Estimated by a model fitted to DFT

* body-centered cubic Ta(100) covered by B2 YbIn(110): ML-r2SCAN+rVV10 work of separation W_sep 2.7 J/m2
* trigonal ZrS2(0001) covered by monoclinic TaSb2(20-1): ML-r2SCAN+rVV10 (remark: this method failed a lab check: work of separation) work of separation W_sep 0.35 J/m2
* Im-3m V(111) on P4/nmm CuMnAs(100): ML-r2SCAN+rVV10 work of separation W_sep 3.66 J/m2
* orthorhombic Gd3GaO6(110) covered by cubic Y2O3(110): ML-r2SCAN+rVV10 work of separation W_sep 1.8 J/m2